Values estimated by a neural network.

[ML-r2SCAN] Ca3Mg4AlIn8Ni (C2/m): reflection dip wavelength λ_dip = 527 nm
[ML-r²SCAN+rVV10] La4InTePd2 (P2/m): reflection dip wavelength λ_dip = 469 nm
[ML-r2SCAN] Nb2Ni9Au (P4/mmm): reflection dip wavelength λ_dip = 511 nm
[ML-r2SCAN] PdH (F-43m): reflection dip wavelength λ_dip = 505 nm
[ML-r2SCAN] Co12NiMo8 (R3m): reflection dip wavelength λ_dip = 495 nm
[ML-r2SCAN] La2AlAgPd (I4/mmm): reflection dip wavelength λ_dip = 461 nm
[ML-r2SCAN] La2ZrCo (P4mm): reflection dip wavelength λ_dip = 551 nm
[ML-r²SCAN+rVV10] Y6Sn9Bi2Sb25 (P2): reflection dip wavelength λ_dip = 512 nm
[ML-r2SCAN] ordered Hf6Al0.75In0.25Pt2 (P4/nmm): reflection dip wavelength λ_dip = 520 nm
[ML-r2SCAN] Sr2MgGa3Sn4 (P-4m2): reflection dip wavelength λ_dip = 647 nm
[ML-r2SCAN] Ba6Zn4In2Ag9 (P4_2/nnm): reflection dip wavelength λ_dip = 488 nm
[ML-r2SCAN] Hf2Al10Zn4Fe7 (P2/m): reflection dip wavelength λ_dip = 483 nm
[ML-r2SCAN] Sc13SnPN4 (P2/m): reflection dip wavelength λ_dip = 464 nm
[ML-r2SCAN] LaSnAl3 (I4mm): reflection dip wavelength λ_dip = 491 nm
[ML-r2SCAN] HfRh4Ga3 (P4/mmm): reflection dip wavelength λ_dip = 626 nm
[ML-r2SCAN] Y4Mg15Sc2Te (Pbcn): reflection dip wavelength λ_dip = 495 nm
[ML-r2SCAN] Y8As4PS3 (R-3m): reflection dip wavelength λ_dip = 666 nm
[ML-r2SCAN] TbTiC2 (Pnma): reflection dip wavelength λ_dip = 462 nm
[ML-r2SCAN] Sr3Gd2S7 (I4/mmm): reflection dip wavelength λ_dip = 520 nm
[ML-r2SCAN] LaInGa5 (P4/mmm): reflection dip wavelength λ_dip = 542 nm
[ML-r2SCAN] Lu12MoN7 (R-3): reflection dip wavelength λ_dip = 458 nm
[ML-r2SCAN] CBi2 (P2): reflection dip wavelength λ_dip = 554 nm
[ML-r2SCAN] CaYNi2Ga4 (P4_2/mcm): reflection dip wavelength λ_dip = 471 nm
[ML-r2SCAN] CrMnNi (I4mm): reflection dip wavelength λ_dip = 486 nm